Machine-learning estimates, not calculations

surrogate HSE06 gives Mo on Sr's site next to Ta on Sr's site in antiferrodistortive SrTiO3 (remark: shallow levels aren't counted) a location of ε(+2/+1) above the valence band edge of 3.11 eV. ML-HSE06 gives Ba replacing a Zr atom paired with Ta in place of one Zr atom in monoclinic ZrO2 [P21/c] a binding energy with pair and constituents neutral of 3.25 eV. surrogate HSE06 predicts that interstitial Te in the +2 charge state in HfO2 (monoclinic) has an activation energy for migration of 2.46 eV. ML-estimated r2SCAN gives Te atom at an interstitial site carrying total charge 0 in GaAs [F-43m] (zinc-blende) a migration barrier of 0.89 eV. ML-estimated HSE06 predicts that Cl on Ge's site next to Te on Ge's site in diamond-cubic Ge [Fd-3m] has a binding energy (positive if they attract) (Fermi level at the conduction band's bottom) of 1.97 eV. ML-predicted HSE06 gives the Al_Si-Hf_Zr complex in zircon (ZrSiO4) an energy gain upon Al_Si(-1) + Hf_Zr(0) → Al_Si–Hf_Zr(-1) of 0.08 eV. ML-predicted r2SCAN predicts that N on interstitial sites in charge state 0 in zinc-blende GaP has a migration enthalpy of 1.37 eV. ML-predicted HSE06 gives the 1NN complex of one W atom in place of a host Hf atom with Cu on the Zr sublattice in Hf0.5Zr0.5O2 in hafnia's polar orthorhombic form, with Hf and Zr in alternate (001) planes (remark: shallow levels aren't counted) a thermodynamic charge transition level (-3/-4) from the valence band of 5.1 eV.